Estimates, from a fitted model

# ML-estimated band gap [eV]; ML-estimated highest phonon frequency [cm⁻¹]; ML-estimated formation enthalpy [eV/atom]; ML-estimated linear thermal expansion coefficient [10⁻⁶/K]
Ga1.7Cu0.3S2.6 is 2.55, 400, -0.9, 9
Sr2BeSbN [P2_1/m] is 1.18, 920, -1.0, 13
CsK6Bi2Te3Br25 is 2.25, 210, -1.1, 37
FeN2C2Se1.2S0.8 is 3.05, 2000, 0.16, 16
LiDyNi3Te2S3 is 0.42, 400, -0.9, 15
Cu3Fe4PbO12 is 0.56, 610, -1.3, 9
MgC2N2 is 7.56, 2300, -0.28, 6.7
SnS1.89Se0.11 is 2.04, 350, -0.52, 11
Hg1.8Mg0.2GeSe4 is 1.29, 310, -0.35, 9
TiZnAg2S4 is 1.97, 410, -0.79, 7.3
AgSbEuS1.7O1.3 is 1.55, 530, -1.4, 14
S0.05Te0.95 is 0.42, 200, -0.01, 27
CsEuZnS3 is 2.05, 340, -1.7, 18
Cu1.91Fe1.09O4 is 1.04, 640, -1.1, 10
Cs2Dy0.97Y0.03Cu3Te4 is 1.33, 200, -0.9, 22
Tl2S3 is 1.67, 390, -0.24, 21